At the ML-r²SCAN+U level, BaCu10O6 (No. 94) (at 300 K) shows a LTC along the c-axis of 1.02 W/m-K.